Machine-learning estimates, not calculations

According to estimated HSE06, Sc on Zr's site next to interstitial F in ZrSiO4 (I41/amd) has a binding energy (positive if they attract) (Sc_Zr(-1) + F_i(+1) → Sc_Zr–F_i(0)) of 0.9 eV.